Estimates, from a fitted model

# ML-estimated transverse sound velocity [km/s]; ML-estimated ΔH_f [eV/atom]; ML-estimated volume per atom [Å^3]
K₀.₉₇Rb₀.₀₃Cl: 2.15 -2.27 31.5
Hf2As2O7: 2.66 -2.67 13.66
MnV₂: 3.24 -0.14 12.95
AlH₁₀WC₂: 2.10 -0.05 9.84
Ce3Al4Ge6: 2.57 -0.58 21.5